Predictions of a model fitted to DFT (not calculations):

ML-r²SCAN run on K7BaY2Al15O30 (R32, No. 155) finished: electron effective mass in the ab plane = 0.54 m0
ML-r²SCAN run on Y3Al2V12In17Pd3 (Cmcm) finished: ρλ figure of merit along the worst transport axis = 87 ×10⁻¹⁶ Ω m²
ML-r²SCAN run on Hf6InB (R-3, No. 148), (0001) surface finished: scalar surface stress ½ Tr f (positive if tensile) = 1.51 N/m
ML-r2SCAN+U shifted to the HSE06 gap run on CdCeF6 (R-3, No. 148) finished: η_max of an ideal 0.5 μm thick solar cell (direct transitions only) = 0.0 %
ML-r2SCAN+rVV10 run on amorphous Ta74Hf15Bi11 oxide (remark: a learned potential made the glass) finished: mean bond distance = 2.027 Å
ML-r²SCAN run on Ba3Gd4O9 (P3121, No. 152) finished: conduction-band polaron mass = 1.35 m0
ML-r²SCAN run on Mn2Pd3Al (P2/m) finished: total DOS at the Fermi energy calculated with SOC = 0.264 per eV per atom
ML-r²SCAN run on Al11V4Zn4In (P-1) finished: reflectance (λ = 450 nm) = 55.8 %
ML-r²SCAN run on La2Pt4AgSi3 (P-4m2, No. 115) finished: ρλ figure of merit along the worst transport axis = 36.6 ×10⁻¹⁶ Ω m²
ML-r²SCAN run on AgNi2Au (P42/mmc, No. 131) finished: absorptive part of the interband relative permittivity at 1.5 eV = 22.2
ML-HSE run on neodymium gallium garnet (Nd3Ga5O12) finished: R (below Eg) = 0.103
ML-r²SCAN run on CaY2Ag2In2 (R-3m, No. 166) finished: unscreened Drude plasma energy = 2.49 eV